Wherever a method is named below, the value is a machine-learned estimate of what it would give, not a calculation or measurement. Some random noise has been added.

The short answer is that the estimated HSE06 trap binding energy (last interstitial only, all species neutral, positive if trapped) for germanium containing an interstitial vanadium atom attached to a vacancy decorated with four Al on adjacent substitutional sites is about 2.56 eV.
Estimated HSE06 puts the vacancy-dopant cluster binding energy (amount by which the neutral cluster lies below all its isolated neutral parts) for the vacancy-dopant cluster CSnV in Ge (Fd-3m) at 0.7 eV.
For a system consisting of Li at an interstitial site trapped by a single In2V defect in Ge (Fd-3m), the estimated HSE06 interstitial detachment energy (cost of moving the added interstitial far from the cluster, all species neutral) is about 0.8 eV.
This section concerns a monovacancy with two As and one Si substituted in its first shell in germanium, whose total neutral-cluster binding energy in estimated HSE06 is about 3.2 eV.
Evaluating the interstitial trapping energy for the defect in germanium made by adding a single H interstitial to a complex of one vacancy and one As on adjoining lattice sites (remark: all defects neutral) with estimated HSE06 gives 2.1 eV.
Here the pair binding energy (neutral charge states, negative if unbound) for one O atom in place of a host Ge atom in the first coordination shell of Li substituting for Si in SiGe, ordered as zinc blende (the real alloy is random) is given by estimated HSE06 as 2.95 eV.
